A machine-learned model estimated all of the following values to approximate the stated functional; they are not calculations or measurements. Some random noise has been added.

The table lists the estimated HSE06 defect binding energy (pair and separate parts all uncharged, positive means bound) for the first-neighbour pair formed by one F atom in place of a host Ge atom and a single Sc atom replacing Si in SiGe, ordered as zinc blende (the real alloy is random) as 3.7 eV.
The dopant segregation energy for N on the Si sublattice at the Si(111) face beneath a layer of NbO (remark: an idealized interface), according to estimated r2SCAN, is about -2.35 eV.
The work of separation after relaxation that estimated r2SCAN+rVV10 assigns to a film of TiN(001) on ThO2(111) (fluorite structure) with 9.5e14 N atoms per square centimetre at the interface (remark: this method failed a lab check: a work of adhesion's change between two substrates) is 0.9 J/m².
The estimated HSE06 result for the stepwise interstitial binding energy of a single Cu interstitial attached to the vacancy-dopant cluster Sn2V in germanium (remark: all defects neutral) is 2.67 eV.
Turning to the product of one S atom in an interstitial position falling into a vacancy left by a missing O atom in β-Ga2O3, the estimated HSE06 pair binding strength (energy by which the neutral pair lies below its separate neutral constituents) amounts to 5.91 eV.
The table lists the estimated r2SCAN segregation energy per dopant atom for the C interstitial at the buried interface of Cr3Si-covered Si(001) (remark: an idealized interface) as about -2.10 eV.
For a system consisting of the V_Se defect and In substituting for W side by side in bulk 2H-WSe2, the estimated HSE06 neutral-state binding energy is 1.22 eV.
Method: estimated HSE06; property: pair binding strength (energy by which the neutral pair lies below its separate neutral constituents); structure: one Cu atom in place of a host Ge atom immediately neighbouring substitutional Cl on the Ge site in germanium; value: 1.6 eV.
[estimated HSE06] The sequential binding energy (energy with which the preformed neutral cluster holds one further neutral interstitial) for the vacancy-centred In2V cluster in silicon with an extra Ni atom between lattice sites attached is 1.89 eV.
Estimated r2SCAN puts the relaxed separation work for In(101) on C54-type TiSi2(010) with 1/3 ML of Cl trapped beneath the film (remark: not checked against measurements) at 0.4 J/m².
Checked the estimated r2SCAN interfacial segregation energy (energy at the preferred interface site, taking the semiconductor interior as zero) for interstitial N at the junction of TaC and Si(001) (remark: an idealized interface) and got -1.9 eV.
The value we adopt for the estimated HSE06 defect-defect binding energy of Cd at a site normally held by Si with Y substituting for Si as its nearest neighbour in Si (remark: all defects neutral) is 1.4 eV.
Going by estimated HSE06, the association energy (energy released on pairing, with all species neutral) for W substituting for Ge paired with substitutional O on the Ge site at nearest-neighbour distance in SiGe, ordered as zinc blende (the real alloy is random) should be 1.3 eV.
The neutral-pair binding energy (positive when the pair is more stable than its separate neutral parts) obtained with estimated HSE06 for the Mn interstitial and one Ta atom in place of a host Si atom in adjacent positions in the silicon lattice is 2.1 eV.
The entry for the Au_i defect as a nearest neighbour of C on the As sublattice in zinc-blende AlAs records the estimated HSE06 pairing energy (isolated neutral defects minus neutral pair, positive if bound) as about 0.9 eV.
